Estimated by a model fitted to DFT

## film of Co2MnAl (100) on CaZrO3 (010)
ML-estimated r2SCAN+rVV10 results
remark: this method failed a lab check: work of separation
ideal work of separation: 2.12 J m-2

## film of BiI3 (01-12) on LaSeF (0001)
ML-estimated r2SCAN+rVV10 results
ideal work of separation: 0.49 J m-2

## film of Sr3SnO (110) on Cu6Sn5 (100)
ML-estimated r2SCAN+rVV10 results
ideal work of separation: 1.33 J m-2

## film of Cr3C2 (100) on Cu3VSe4 (100)
ML-estimated r2SCAN+rVV10 results
remark: this method failed a lab check: work of separation
ideal work of separation: 1.99 J m-2